# Output of a DFT surrogate for real and hypothetical materials (not calculations)

monolayer BiOBr on Cd(10-10) by ML-r²SCAN+rVV10 -> work per unit area to rigidly separate the interface 0.28 J m⁻²
TiTe2/TiS3 monolayer junction by ML-r²SCAN+rVV10 -> work per unit area to rigidly separate the interface 0.29 J m⁻²
NbN (100)/phosphorene monolayer junction by ML-r²SCAN+rVV10 -> work per unit area to rigidly separate the interface 1.57 J m⁻²
Ti3C2Cl2/WSSe monolayer (Se side down) junction by ML-r²SCAN+rVV10 -> work per unit area to rigidly separate the interface 0.29 J m⁻²
As (0001)/PtSe2 monolayer junction by ML-r²SCAN+rVV10 -> work per unit area to rigidly separate the interface 0.29 J m⁻²
monolayer Sb2Te3 on Ag(100) by ML-r²SCAN+rVV10 -> work per unit area to rigidly separate the interface 0.85 J m⁻²
ZrTe2/PtS2 monolayer junction by ML-r²SCAN+rVV10 -> work per unit area to rigidly separate the interface 0.25 J m⁻²
PdTe2/phosphorene monolayer junction by ML-r²SCAN+rVV10 -> work per unit area to rigidly separate the interface 0.33 J m⁻²